compound & method & remark & result \\
\hline
Ga0.25In0.75As–AlSb0.75As0.25 heterointerface (substrate: Si0.75Ge0.25(001)) & ML-HSE06+SOC & this method failed a lab check & hole barrier from In0.75Ga0.25As into AlAs0.25Sb0.75 -0.25 eV \\
Al0.25In0.75P–Ge0.5Si0.5 heterointerface (substrate: GaAs(001)) & ML-HSE06+SOC & this method failed a lab check & hole barrier from In0.75Al0.25P into Si0.5Ge0.5 -0.67 eV \\
Si0.71875Ge0.21875Sn0.0625/Si0.15625Ge0.84375 on Si(001) & ML-HSE06+SOC & this method failed a lab check & hole barrier from Si0.71875Ge0.21875Sn0.0625 into Si0.15625Ge0.84375 -0.42 eV \\
Cd0.5625Zn0.4375Se–Hg0.375Zn0.625S0.3125Te0.6875 heterointerface (substrate: ZnSe0.3125Te0.6875(110)) & ML-HSE06+SOC & this method failed a lab check & hole barrier from Zn0.4375Cd0.5625Se into Hg0.375Zn0.625S0.3125Te0.6875 -0.80 eV \\